Rough figures, taken from calculations and perturbed at random

diamond cubic Si (Fd-3m), N_i interstitial beside substitutional As on the Si sublattice
functional: approximate HSE06
binding energy in the neutral charge state: 0.61 eV

polar orthorhombic HfO2, complex of C replacing an O atom and a Si atom occupying a Hf site
functional: approximate HSE06
remark: the host may rearrange around C_O–Si_Hf(+6); C_O–Si_Hf(+6) may not be converged; the host may rearrange around C_O(+6); C_O(+6) may not be converged
binding energy (positive if they attract) (C_O(+6) + Si_Hf(0) → C_O–Si_Hf(+6)): 2.11 eV

α-Al2O3, single H interstitial with substitutional Mg on the Al site as its nearest neighbour
functional: approximate HSE06
energy gain upon Mg_Al(-1) + H_i(+1) → Mg_Al–H_i(0): 0.86 eV

wurtzite GaN (P63mc), complex of arsenic substituting for nitrogen and an extra, interstitial beryllium atom
functional: approximate HSE06
remark: the host may rearrange around As_N–Be_i(0)
neutral binding energy: 0.3 eV

wurtzite ZnO, Mg_Zn substitution paired with a V_O vacancy
functional: approximate HSE06
binding energy at E_F = the conduction band's bottom: -0.59 eV

quartz-type GeO2, 1NN complex of a single Ge vacancy with the Si-on-Ge substitution
functional: approximate HSE06
remark: Si_Ge–v_Ge(0) has rearranged away from the named sites; the host may rearrange around Si_Ge–v_Ge(0); Si_Ge–v_Ge can rearrange into a lower defect; v_Ge can rearrange into a lower defect
equilibrium binding energy at mid-gap: 0.25 eV